# Approximate values from a learned model for materials that may not exist

According to ML-DFT-r2SCAN, the Pd5PbSi(001) surface in P4/mmm has an adsorption energy of O by r2SCAN of 1.06 eV.
At the ML-RPBE level, the Zr2V3Pt(10-12) surface in P6_3/mmc shows an adsorption energy of O by RPBE of -2.95 eV.
According to ML-BEEF-vdW, on RPBE's structures, the LaAu5Ga2(121) surface in Immm has an adsorption energy of OOH by BEEF-vdW of 2.59 eV.
At the ML-RPBE level, the (11-20) surface of Y5Sc5SiGeSe8 in R3m shows an adsorption energy of H by RPBE of -0.36 eV.
According to ML-RPBE, the RaRhAl4(001) surface in Pmma has an adsorption energy of O by RPBE of -1.72 eV.
According to an ML model of the study of adsorption in HSE06+D4 (starting from r2SCAN's structures), the Mn8C2N3(20-1) surface in C2/m has an adsorption energy of H by HSE06+D4 of -0.47 eV.
According to an ML model of the study of adsorption in HSE06 (starting from r2SCAN's structures), the (011) surface plane of yttrium sesquitelluride (Y2Te3) in Fddd has an adsorption energy of CO by HSE06 of -0.58 eV.
According to an ML model of the study of adsorption in HSE06 (starting from r2SCAN's structures), the MgTi4N5(01-15) surface in R-3m has an adsorption energy of Cl by HSE06 of -1.92 eV.
According to ML-RPBE, the (001) surface of Cu2HgPbSe4 in I-42m has an adsorption energy of CH3 by RPBE of 1.38 eV.
At the ML-RPBE level, the ScPd5Pt6(130) surface in Immm shows an adsorption energy of CO by RPBE of -1.76 eV.
According to an ML model of the study of adsorption in HSE06+D4 (starting from r2SCAN's structures), the Au4C2SeS(100) surface in P-1 has an adsorption energy of H by HSE06+D4 of 0.20 eV.
At the ML-RPBE level, the NaTi6IrNO4(11-23) surface in R3m shows an adsorption energy of N by RPBE of -1.59 eV.
According to ML-DFT-r2SCAN, the L12 Fe3Ge(111) surface has an adsorption energy of H by r2SCAN of -0.92 eV.
At the ML-DFT-r2SCAN level, the (20-1) surface of Ti2NiS4 in C2/m shows an adsorption energy of H by r2SCAN of 0.35 eV.
At the ML-RPBE level, the La3AlSn3(001) surface in C2/m shows an adsorption energy of CO by RPBE of -0.75 eV.
At the ML-RPBE level, the Zr15Mn4Co2Sb10(1-10) surface in P1 shows an adsorption energy of CH3 by RPBE of 0.00 eV.